Machine-learning estimates, not calculations

With estimated r²SCAN, we obtain for Co migration by the interstitial mechanism in GeO2 (P3121) (α-quartz, charge +1) a migration barrier of 0.3 eV. Calculations on interstitial Co (Co(i)) diffusion in tetragonal ZrO2 (No. 137) (charge state +3) with ML-predicted HSE06 yield a migration barrier of 2.65 eV. Calculations on interstitial B (B(i)) diffusion in bixbyite Y2O3 (No. 206) (charge state +3) with ML-predicted r²SCAN yield a migration barrier of 1.73 eV. With ML-estimated r²SCAN, we obtain for interstitial As (As(i)) diffusion in rhombohedral YOF (No. 166) (charge state +5) a migration barrier of 2.44 eV. With surrogate r²SCAN, we obtain for the O–vacancy pair moving on the Si sublattice in C54 TiSi2 (No. 70) a migration barrier of 1.06 eV. Calculations on the Y–vacancy pair moving on the Sn sublattice in rutile SnO2 (No. 136) (charge state -5) with ML-estimated r²SCAN yield a migration barrier of 2.74 eV. Calculations on interstitial P (P(i)) diffusion in polar orthorhombic HfO2 (No. 29) (charge state +3) with ML-r²SCAN yield a migration barrier of 1.6 eV. With estimated HSE06, we obtain for Co migration by the interstitial mechanism in TiO2 (I41/amd) (anatase, charge +2) a migration barrier of 0.87 eV.